Estimates from a network trained on simulations for real and hypothetical materials

Pt4TaCr5 (P4/mmm) / ML-r2SCAN meta-GGA / predicted SOC-corrected band gap 0.00 eV
Rb3CuHg2O6 (C2/m) / ML-HSE06 hybrid DFT / predicted SOC-corrected band gap 2.32 eV